La(001) on MoB(112) (α-MoB structure) by ML-r²SCAN+rVV10 (remark: this method failed a lab check) => ideal work of separation 3.02 J m-2
CuZn(110)/N-terminated Ti3AlN(111) by ML-r²SCAN+rVV10 (remark: this method failed a lab check) => ideal work of separation 2.75 J m-2
Pt(001)/WO3(−101) by ML-r²SCAN+rVV10 (remark: this method failed a lab check) => ideal work of separation 0.58 J m-2
Ag(001)/Li2O(111) by ML-r²SCAN+rVV10 (remark: this method failed a lab check) => ideal work of separation 0.58 J m-2
Ca(111)/HfGeO4(112) by ML-r²SCAN+rVV10 (remark: this method failed a lab check) => ideal work of separation 2.66 J m-2
Pb(111)/N-terminated Ti3AlN(111) by ML-r²SCAN+rVV10 (remark: this method failed a lab check) => ideal work of separation 1.33 J m-2
Pt(001) on ZnWO4(010) (wolframite structure) by ML-r²SCAN+rVV10 (remark: this method failed a lab check) => ideal work of separation 0.91 J m-2
Cu(111)/Ta3N5(011) by ML-r²SCAN+rVV10 (remark: this method failed a lab check) => ideal work of separation 1.43 J m-2